Estimated by a model fitted to DFT

| compound | functional | remark | work of separation [J/m²] |
|---|---|---|---|
| P4/mmm MnAl(001) on P42/mnm IrO2(110) | estimated r2SCAN+rVV10 | - | 4.25 |
| film of Nb5Ge3(211) on Ni(100) | estimated r2SCAN+rVV10 | - | 4.19 |
| Pmc21 ScAlN2(100) [wurtzite (11-20)] on P63mc AlN(10-10) | estimated r2SCAN+rVV10 | - | 2.12 |
| I-4 Ti3Ge(110) on Pm-3n W(100) | estimated r2SCAN+rVV10 | - | 5.22 |
| film of Zr(0001) on molybdite-structured MoO3(100) | estimated r2SCAN+rVV10 | this method failed a lab check: a work of adhesion's change between two substrates | 4.87 |
| P-6m2 MoP(10-10) on P63/mmc Hf(10-10) | estimated r2SCAN+rVV10 | - | 4.39 |
| film of Ag3PS4(010) on Ge2ON2(100) | estimated r2SCAN+rVV10 | - | 0.87 |
| film of NbRu(111) on MnPt(110) | estimated r2SCAN+rVV10 | - | 4.08 |
| C2/m CuAl(11-2) on Fm-3m BaF2(110) | estimated r2SCAN+rVV10 | this method failed a lab check: work of separation | 0.87 |
| film of Ta(110) on InSe(0001) (P-6m2) | estimated r2SCAN+rVV10 | this method failed a lab check: work of separation | 2.21 |
| film of hexagonal Co(10-11) on Ta(111) | estimated r2SCAN+rVV10 | - | 4.43 |
| I4/mmm WSi2(101) on Fm-3m GeTe(111) | estimated r2SCAN+rVV10 | this method failed a lab check: work of separation | 1.27 |